Machine-learning estimates, not calculations

ML-predicted HSE06 gives P at an O site next to interstitial H in monoclinic HfO2 a binding energy evaluated at mid-gap of 1.1 eV.
ML-estimated HSE06 gives a single N interstitial as a nearest neighbour of the Cl-on-C substitution in 4H-SiC (remark: shallow levels aren't counted) a position of the -1/-2 level above the VBM of 3.13 eV.
estimated HSE06 gives a complex of iodine in place of one nitrogen atom and an extra, interstitial chromium atom in wurtzite AlN a complex binding energy for total charge +1 of 1.05 eV.
ML-estimated HSE06 predicts that the C_O-Cl_i pair in β-Ga2O3 has a binding energy for all-neutral constituents of 1.01 eV.
ML-predicted HSE06 predicts that the 1NN complex of an interstitial Cr atom with a single Mo atom replacing Ga in wurtzite GaN has a binding energy in the neutral charge state of 1.22 eV.